Estimated by a model fitted to DFT

Task: estimate the ML-r²SCAN+rVV10 result for Fm-3m Rb2Te(110) on R-3m LiRhO2(10-14).
Answer: work of separation 0.7 J/m²

Task: estimate the ML-r²SCAN+rVV10 result for trigonal La2O3(01-11) covered by monoclinic Pd7Se2(10-1) (remark: this method failed a lab check: work of separation).
Answer: work of separation 1.1 J/m²

Q: What does ML-r²SCAN+rVV10 give for Sr(111)/NbB(111) (remark: this method has passed no lab check, and failed one on pairs that react)?
A: The work of separation is 2 J/m².

Task: estimate the ML-r²SCAN+rVV10 result for hexagonal Sr(10-11) covered by cubic ScSb(100).
Answer: work of separation 1.2 J/m²

Task: estimate the ML-r²SCAN+rVV10 result for hexagonal TaB2(10-11) covered by hexagonal Zr5Al3C(10-11).
Answer: work of separation 3 J/m²

Q: What does ML-r²SCAN+rVV10 give for cubic CdS(100) covered by cubic CoAl2O4(100)?
A: The work of separation is 2.1 J/m².

Task: estimate the ML-r²SCAN+rVV10 result for cubic CdSe(110) covered by cubic TiPtGe(110).
Answer: work of separation 1.9 J/m²

Q: What does ML-r²SCAN+rVV10 give for cubic ScPd3(100) covered by cubic Ti3AlC(100)?
A: The work of separation is 4.7 J/m².

Task: estimate the ML-r²SCAN+rVV10 result for orthorhombic MoGe2(100) covered by hexagonal Pt2B(10-10).
Answer: work of separation 3.1 J/m²

Task: estimate the ML-r²SCAN+rVV10 result for monoclinic GdTaO4(010) covered by hexagonal Re(10-10) (remark: this method failed a lab check: work of separation).
Answer: work of separation 1.3 J/m²

Task: estimate the ML-r²SCAN+rVV10 result for Ag(111) on Ta-ended Ta2AlC(0001) (211 MAX structure) (remark: this method has passed no lab check, and failed one on pairs that react).
Answer: work of separation 3.1 J/m²

Task: estimate the ML-r²SCAN+rVV10 result for C2/m Nb6C5(110) on F-43m ZnSe(111)B (remark: this method failed a lab check: work of separation).
Answer: work of separation 2 J/m²

Task: estimate the ML-r²SCAN+rVV10 result for tetragonal Sr2TiO4(001) covered by orthorhombic SiS2(010).
Answer: work of separation 0.3 J/m²

Task: estimate the ML-r²SCAN+rVV10 result for monoclinic Ga4GeO8(001) covered by orthorhombic Ba3P4(110).
Answer: work of separation 1.2 J/m²

Q: What does ML-r²SCAN+rVV10 give for Mo(110) on Cu2O(111) (cuprite structure) (remark: this method failed a lab check: a work of adhesion's change between two substrates)?
A: The work of separation is 3 J/m².

Q: What does ML-r²SCAN+rVV10 give for cubic YMg(110) covered by rhombohedral Bi(01-12)?
A: The work of separation is 1.8 J/m².